Approximate values: calculated results with some random noise added.

In the case of RbErO₂(0001) [R3̄m] on top of LaYO₃(110) [Pnma], the work of separation from approximate r²SCAN+rVV10 is about 0.60 J/m².
The predicted work of separation for I4/mmm OsAl2(110) on Pnma Sb2Se3(100), using approximate r²SCAN+rVV10, is 0.65 J/m².
The approximate r²SCAN+rVV10 number for the work of separation of CuAl(112̄) [C2/m] on top of InOF(101) [Fddd] (remark: this method failed a lab check: work of separation) is about 2.11 J/m².
Density functional theory with approximate r²SCAN+rVV10 puts the work of separation for the ReO₃(110) (rhenium trioxide structure)–Cu₃Au(111) interface at about 0.42 J/m².
In the approximate r²SCAN+rVV10 description of Co₂B(110) [I4/mcm] on top of MnPd(110) [P4/mmm], the work of separation is 4.00 J/m².
The work of separation for Li(100) [Im3̄m] on top of HfW₂(100) [Fd3̄m], according to approximate r²SCAN+rVV10, is 2.05 J/m².
For TaSb₂(001) [C2/m] on top of CdS(110) [F4̄3m] (remark: this method failed a lab check: work of separation), the work of separation at the approximate r²SCAN+rVV10 level of theory is about 1.1 J/m².
The approximate r²SCAN+rVV10 prediction for the work of separation of P42/mnm ZnF2(100) on Fm-3m ZrO2(111) is 1.04 J/m².
The value we adopt for the approximate r²SCAN+rVV10 work of separation of Mo(111) [Im3̄m] on top of Ti₂O₃(0001) [R3̄c] is about 2.61 J/m².
Property: work of separation; system: Dy₂O₃(110) [Ia3̄] on top of NaMgF₃(001) [Pnma]; approximate r²SCAN+rVV10 value: 0.88 J/m².
Using approximate r²SCAN+rVV10, we find that the work of separation for the Co-terminated CoSi(111) (FeSi structure)–Au(111) interface is about 2.70 J/m².
With the approximate r²SCAN+rVV10 functional, the work of separation for In₆S₇(001) [P2₁/m] on top of BaTiO₃(210) [P4mm] works out to about 1.26 J/m².
We report the approximate r²SCAN+rVV10 work of separation for ZrRh₃(100) [Pm3̄m] on top of BaTiO₃(100) [P4mm] (remark: this method failed a lab check: work of separation) as about 3.03 J/m².
